# Values estimated by a neural network for known or invented materials (not simulated directly)

crystal, space group, method, predicted band gap [eV]
Na2Fe2PdPtSe8, I-4m2, ML-HSE, 0.8
CsRb(SeH)2, Pm, ML-HSE, 3.7
CaBi2B4O10, P-1, ML-HSE, 4.9
KPbCeCl₆, "P-31c, No. 163", ML-HSE, 4.4
Mg₅Si₂Ge₃As₄P₆, "I2₁2₁2₁, No. 24", ML-DD-RSH-CAM with spin-orbit coupling, 2.1
KGdSiTe₄, "P2₁, No. 4", ML-DD-r2SCANH with spin-orbit coupling, 2.0
TlPaWO₆, "P6₃mc, No. 186", ML-HSE, 3.8
UTePb₅Br₁₂, "P-1, No. 2", ML-HSE, 2.3
Ba₄Ti₃O₁₀, "Fmm2, No. 42", ML-G0W0 with spin-orbit coupling, 4.1
Na₂Al₂In₄TeS₉, "C2/c, No. 15", ML-HSE, 2.1
MgZnS₂, "I-42d, No. 122", ML-G0W0 with spin-orbit coupling, 4.6
ZnAu2(SO4)4, Fdd2, ML-HSE, 3.6